formula	method	remark	result
Ba(110) in contact with BaWO₄(101)	ML-r2SCAN+rVV10	this method failed a lab check	interface separation energy 0.7 J/m2
As₃₈Ge₂₇Sb₂₃Te₁₂ glass	ML-r2SCAN+D3	a learned potential made the glass	formation energy per atom (ΔEf) 0.1 eV per atom